Estimated by a model fitted to DFT

| Compound | Space group | System | Functional | Remark | Result |
|---|---|---|---|---|---|
| θ-Al2O3 | C2/m | vacancy of O next to interstitial Al | ML-HSE06 | - | E_bind (energy released on pairing) for V_O^{0} + Al_i^{+2} → (V_O-Al_i)^{+2} 1.97 eV |
| wurtzite AlN | P63mc | Ga on Al's site next to Mn on Al's site | ML-predicted HSE06 | shallow levels aren't counted | (+1/0) donor level above the valence band 1.33 eV |
| monoclinic hafnium oxide | - | vacancy-lithium pair (V_O–Li_i) | ML-predicted HSE06 | - | E_bind (energy released on pairing) for neutral pair from neutral constituents 1.35 eV |
| β-silicon carbide | - | aluminum-chlorine pair (Al_Si–Cl_C) | ML-estimated HSE06 | - | E_bind (energy released on pairing) for neutral pair from neutral constituents 3.36 eV |